Machine-learning estimates, not calculations

[ML-r²SCAN+rVV10] pyrite-type PdSb2(110) covered by cubic ScS(100): ideal work of separation (W_sep) = 1.28 J m⁻²
[ML-r²SCAN+rVV10] cubic CoSi2(111) covered by rhombohedral PdCoO2(01-12): ideal work of separation (W_sep) = 2.24 J m⁻²
[ML-r²SCAN+rVV10] Al(001) on Sn-ended CaSnO3(010) (remark: this method failed a lab check: a work of adhesion's change between two substrates): separation work = 2.48 J m⁻²
[ML-r²SCAN+rVV10] face-centered cubic Pd(110) covered by monoclinic Ta2Se3(10-1): ideal work of separation (W_sep) = 1.71 J m⁻²
[ML-r²SCAN+rVV10] orthorhombic Bi2SiO5(100) covered by tetragonal Cr5B3(001) (remark: this method failed a lab check: work of separation): ideal work of separation (W_sep) = 4.04 J m⁻²
[ML-r²SCAN+rVV10] CsCl-type HoRh(111) covered by body-centered cubic K(111): ideal work of separation (W_sep) = 1.07 J m⁻²
[ML-r²SCAN+rVV10] cubic NbO(110) covered by cubic Ca(111): ideal work of separation (W_sep) = 1.75 J m⁻²
[ML-r²SCAN+rVV10] P-3m1 ZrTe2(0001) on Pnnm OsSb2(101) (remark: this method failed a lab check: work of separation): ideal work of separation (W_sep) = 0.8 J m⁻²
[ML-r²SCAN+rVV10] orthorhombic perovskite YScO3(001) covered by rhombohedral NaInS2(10-14): ideal work of separation (W_sep) = 0.93 J m⁻²
[ML-r²SCAN+rVV10] P63/mmc Zr(0001) on Fd-3m LaRu2(100): ideal work of separation (W_sep) = 4.02 J m⁻²
[ML-r²SCAN+rVV10] Rh(001) on Ti-ended Ti2SnC(0001) (remark: this method has passed no lab check, and failed one on pairs that react): separation work = 6.25 J m⁻²
[ML-r²SCAN+rVV10] La(001) on Si-ended V3Si(111) (A15 structure) (remark: this method has passed no lab check, and failed one on pairs that react): separation work = 2.79 J m⁻²
[ML-r²SCAN+rVV10] face-centered cubic Pt(100) covered by cubic Co2MnSi(110): ideal work of separation (W_sep) = 4.71 J m⁻²
[ML-r²SCAN+rVV10] face-centered cubic Ni(110) covered by TaN(11-20) [P-6m2]: ideal work of separation (W_sep) = 3.61 J m⁻²
[ML-r²SCAN+rVV10] rhombohedral double perovskite Ba2BiSbO6(0001) covered by cubic Laves phase NdMg2(111) (remark: this method failed a lab check: work of separation): ideal work of separation (W_sep) = 2.43 J m⁻²
[ML-r²SCAN+rVV10] cubic LaRu2(110) covered by cubic LaTe(100): ideal work of separation (W_sep) = 2 J m⁻²